Machine-learning estimates, not calculations

ML-r2SCAN+rVV10 run on cubic TiRu (100) with an A15 Nb3Te (111) overlayer finished: work of separation (WoS) = 4.64 J/m^2
ML-r2SCAN+rVV10 run on monoclinic MoO2 (10-1) with a tetragonal Ta5Ge3 (101) overlayer finished: work of separation (WoS) = 3.08 J/m^2
ML-r2SCAN+rVV10 run on M'-GdTaO4 (010) with a cubic Ir (111) overlayer (remark: this method failed a lab check: work of separation) finished: work of separation (WoS) = 1.04 J/m^2
ML-r2SCAN+rVV10 run on P4/nmm LaCuOSe(101) on Fm-3m CaS(100) finished: work of separation (WoS) = 0.8 J/m^2
ML-r2SCAN+rVV10 run on CsCl-type NdZn (100) with a γ′-Cu3Al (100) overlayer finished: work of separation (WoS) = 2.46 J/m^2
ML-r2SCAN+rVV10 run on hexagonal YCu5 (0001) with a fcc Co (110) overlayer finished: work of separation (WoS) = 3.69 J/m^2
ML-r2SCAN+rVV10 run on orthorhombic BiInO3 (110) with a cubic Cu3Au (100) overlayer (remark: this method failed a lab check: work of separation) finished: work of separation (WoS) = 1.01 J/m^2
ML-r2SCAN+rVV10 run on P4/mmm Ba2Nb5O9(001) on Fm-3m VN(100) finished: work of separation (WoS) = 2.06 J/m^2
ML-r2SCAN+rVV10 run on cubic YSb (100) with a cubic LaS (100) overlayer finished: work of separation (WoS) = 0.76 J/m^2
ML-r2SCAN+rVV10 run on hexagonal Sr (0001) with an orthorhombic YSi (010) overlayer finished: work of separation (WoS) = 1.19 J/m^2
ML-r2SCAN+rVV10 run on cubic CoO (100) with a tetragonal Ba2ZnN2 (001) overlayer finished: work of separation (WoS) = 1.06 J/m^2
ML-r2SCAN+rVV10 run on Ca (111)/C49-type TiSi2 (001) interface (remark: this method has passed no lab check, and failed one on pairs that react) finished: interfacial cleavage energy = 1.86 J/m^2
ML-r2SCAN+rVV10 run on rhombohedral Y2C (0001) with a tetragonal TiH2 (112) overlayer finished: work of separation (WoS) = 2.08 J/m^2
ML-r2SCAN+rVV10 run on hexagonal TaSi2 (10-10) with a monoclinic Pt5Se4 (001) overlayer finished: work of separation (WoS) = 2.57 J/m^2
ML-r2SCAN+rVV10 run on tetragonal HgI2 (001) with a tetragonal TmOI (001) overlayer finished: work of separation (WoS) = 0.18 J/m^2
ML-r2SCAN+rVV10 run on fluorite-type HgF2 (100) with an orthorhombic Bi2TeO5 (100) overlayer finished: work of separation (WoS) = 0.93 J/m^2
ML-r2SCAN+rVV10 run on orthorhombic Sr2SnS4 (010) with a fcc Co (100) overlayer (remark: this method failed a lab check: work of separation) finished: work of separation (WoS) = 1.36 J/m^2
ML-r2SCAN+rVV10 run on orthorhombic Gd3NbO7 (010) with a bcc V (110) overlayer (remark: this method failed a lab check: work of separation) finished: work of separation (WoS) = 1.63 J/m^2
ML-r2SCAN+rVV10 run on P63/mmc NbSe2(0001) on I4/mmm Gd2BiO2(101) finished: work of separation (WoS) = 1.11 J/m^2
ML-r2SCAN+rVV10 run on Zr(0001) on BaF2(111) (fluorite structure) (remark: this method failed a lab check: a work of adhesion's change between two substrates) finished: interfacial cleavage energy = 0.86 J/m^2
ML-r2SCAN+rVV10 run on rhombohedral NaInSe2 (10-14) with a hexagonal Hf5Si3 (10-11) overlayer (remark: this method failed a lab check: work of separation) finished: work of separation (WoS) = 1.92 J/m^2
ML-r2SCAN+rVV10 run on P21212 Pd7Se4(010) on Pnma NiGe(101) finished: work of separation (WoS) = 2.42 J/m^2
ML-r2SCAN+rVV10 run on L12 VRh3 (100) with a hexagonal Ru (0001) overlayer finished: work of separation (WoS) = 5.49 J/m^2
ML-r2SCAN+rVV10 run on half-Heusler VFeSb (110) with a cubic CdTe (110) overlayer finished: work of separation (WoS) = 1.28 J/m^2